According to ML-DFT-r2SCAN, PuVO5 in C2/c has a hole effective mass m_p* of 3.8 m_0.

At the ML-DFT-r2SCAN level, Li6La2Ta2Ti3O17 in P21212 shows a hole effective mass m_p* of 5.2 m_0.

According to ML-DFT-r2SCAN, KGeAs in P63mc has a hole effective mass m_p* of 0.38 m_0.

At the ML-r2SCAN+rVV10 level, B₈H₁₁NCa₇ in P-1 shows a hole effective mass m_p* of 4.0 m_0.

At the ML-r2SCAN+rVV10 level, C₁₆H₁₈F₂O₂Sn in P-1 shows a hole effective mass m_p* of 9.9 m_0.

At the ML-DFT-r2SCAN level, Rb₂AsSbO₄ in C2 shows a hole effective mass m_p* of 3.5 m_0.

According to ML-r2SCAN+U, Fe₂ZrGe₄O₁₂ in P4/nbm has a hole effective mass m_p* of 27.1 m_0.

At the ML-r2SCAN+rVV10 level, PbSn₂Br₆ in R-3m shows a hole effective mass m_p* of 1.76 m_0.

At the ML-DFT-r2SCAN level, PbNi₃Ti₄O₁₂ in Im-3 shows a hole effective mass m_p* of 1.63 m_0.

At the ML-r2SCAN+rVV10 level, NaAgPbBr₄ in Imma shows a hole effective mass m_p* of 1.71 m_0.

At the ML-DFT-r2SCAN level, YWN₃ in P-1 shows a hole effective mass m_p* of 1.37 m_0.

At the ML-r2SCAN+rVV10 level, C₃₀H₂₈N₂O₄ in P-1 shows a hole effective mass m_p* of 8.8 m_0.

According to ML-r2SCAN+rVV10, Bi₃H₃₅C₁₉ in P-1 has a hole effective mass m_p* of 3.20 m_0.

At the ML-r2SCAN+rVV10 level, Cs2Rb3KCl6 in C2/m shows a hole effective mass m_p* of 5.4 m_0.

At the ML-DFT-r2SCAN level, CaCdHfS₄ in P4₁22 shows a hole effective mass m_p* of 1.19 m_0.

According to ML-DFT-r2SCAN, Bi₇NbSi₈O₂₈ in P1 has a hole effective mass m_p* of 15.0 m_0.